Machine-learning estimates, not calculations

crystal, case, theory, charge-conserving binding energy for Nb_Hf(+1) + Ni_i(+1) → Nb_Hf–Ni_i(+2) [eV]
monoclinic HfO2, complex of Nb substituting for Hf and interstitial Ni at nearest-neighbour separation, estimated HSE06, -0.11